{"formula": "Nb2Bi2Sb4RuPtRh2", "sg": "I-42d", "xc": "ML-r2SCAN meta-GGA", "high-frequency dielectric constant": 22.5}
{"formula": "Tl2GaFeCo4O12", "sg": "Pc", "xc": "ML-r2SCAN meta-GGA", "high-frequency dielectric constant": 8.2}
{"formula": "HfZr2Pt4Sb4", "sg": "I-42m", "xc": "ML-HSE06 hybrid DFT", "high-frequency dielectric constant": 14.8}
{"formula": "C24H34O14", "sg": "P-1", "xc": "ML-r2SCAN meta-GGA", "r2SCAN high-frequency relative permittivity": 2.57}